formula, space group, system, method, remark, result
Pm-3m CuAu3(111) on Pm-3m Cu3Au(111), -, -, ML-r2SCAN+rVV10, this method failed a lab check, work of separation 2.98 J/m²
MgTiF6, R-3, -, ML-PBEsol+U, -, static dielectric constant 6.54
YMgInS4, No. 91, -, ML-r2SCAN+rVV10, -, mean electron effective mass 0.29 electron masses
P42/nmc HfO2(001) on Cmcm Al2TiO5(023), -, -, ML-r2SCAN+rVV10 with HSE06 band edges, -, valence offset (film less substrate) -0.37 eV
TiGe4CSe6S2, No. 2, -, ML-r2SCAN+rVV10, -, mean electron effective mass 0.96 electron masses
ScGa2N3, No. 44, -, ML-r²SCAN, -, predicted band gap 2.41 eV
LaIr5 on top of AlAs(110), -, -, ML-r²SCAN, -, interface energy -0.33 J/m²
KAg3Mg4F12, Im-3, (100) surface, ML-r²SCAN, -, surface energy 0.75 J/m²
YCo2S2, No. 139, "S/Co site exchange, charge: 0", ML-r²SCAN, -, energy to exchange two nearby atoms 3.94 eV
Im-3m Ta(110) on P4/nmm WO3(001), -, -, ML-r2SCAN+rVV10 with HSE06 band edges, this method failed a lab check, electron barrier -1.00 eV
Cs2Rb3AtO6, No. 12, -, ML-r²SCAN, -, hole mass 8.7 m_e
"MoNi3 on top of Si(110), with Li segregated at the interface", -, -, ML-r2SCAN with HSE06 band edges, this method failed a lab check, electron barrier 0.47 eV